Properties predicted by machine learning for possibly hypothetical materials (not first-principles results)

Calculations on P63/mmc BN(0001) on Pm-3m SrZrO3(100) with ML-r2SCAN+rVV10 with HSE06 band edges yield a valence band lineup (BN measured from SrZrO$_3$) of -0.8 eV.

Calculations on antifluorite Na$_2$O(111) with a cubic CaO(100) overlayer, lattice match 3 with ML-r2SCAN+rVV10 with HSE06 band edges yield a valence band lineup (CaO measured from Na$_2$O) of -0.4 eV.

With ML-r2SCAN+rVV10 with HSE06 band edges, we obtain for F-43m BAs(110) on I4/mmm Ca4As2O(001) a valence band lineup (BAs measured from Ca$_4$As$_2$O) of -0.3 eV.

With ML-r2SCAN+rVV10 with HSE06 band edges, we obtain for rhombohedral CaPdF$_6$(10$\bar{1}$1) with a rhombohedral ZrCl$_2$(0001) overlayer, lattice match 3 a valence band lineup (ZrCl$_2$ measured from CaPdF$_6$) of 3.7 eV.